Estimates for ideal, clean interfaces

Au(111)/NbRu(110) interface / ML-estimated r²SCAN+rVV10 / interface separation energy: 3.4 J/m^2
Ni₃P(110)/V₈N(100) interface / ML-estimated r²SCAN+rVV10 / interface separation energy: 4.6 J/m^2
Pm-3m Sr3SnO(100) on P4/mmm TiAl(001) / ML-estimated r²SCAN+rVV10 / interface separation energy: 2.1 J/m^2
Ti(0001)/NbN(001) stack / ML-estimated r²SCAN+rVV10 (remark: this method has passed no lab check, and failed one on pairs that react) / work of interfacial separation per unit area: 3.6 J/m^2
RbF(100)/MgSe(100) interface / ML-estimated r²SCAN+rVV10 / interface separation energy: 0.5 J/m^2
Fe(110)/SrAgP(101̄0) interface / ML-estimated r²SCAN+rVV10 (remark: this method failed a lab check: work of separation) / interface separation energy: 1.9 J/m^2
Ni₃Se₂(101̄1)/PdGa(100) interface / ML-estimated r²SCAN+rVV10 / interface separation energy: 1.4 J/m^2
ScAl₃(100)/MoSi₂(001) interface / ML-estimated r²SCAN+rVV10 / interface separation energy: 2.6 J/m^2
ZrGe₂(010)/ZnSiAs₂(100) interface / ML-estimated r²SCAN+rVV10 (remark: this method failed a lab check: work of separation) / interface separation energy: 1.4 J/m^2
TiSi₂(021) (Cmcm)/NbSe₃(101̄) interface / ML-estimated r²SCAN+rVV10 / interface separation energy: 0.7 J/m^2
Mo₂C(111)/AlB2-type YSi₂(101̄1) interface / ML-estimated r²SCAN+rVV10 / interface separation energy: 2.9 J/m^2
TiRu(110)/NdS(100) interface / ML-estimated r²SCAN+rVV10 / interface separation energy: 2.2 J/m^2
Ta₅B₆(010)/NbP(101) interface / ML-estimated r²SCAN+rVV10 / interface separation energy: 3.9 J/m^2
Ba₂Nb₅O₉(001)/YF₃(010) interface / ML-estimated r²SCAN+rVV10 (remark: this method failed a lab check: work of separation) / interface separation energy: 0.8 J/m^2
YMg(110)/Ga(001) interface / ML-estimated r²SCAN+rVV10 / interface separation energy: 2.3 J/m^2
ferroelectric orthorhombic ZrO₂(100)/MgPdF₆(011̄2) interface / ML-estimated r²SCAN+rVV10 / interface separation energy: 1.2 J/m^2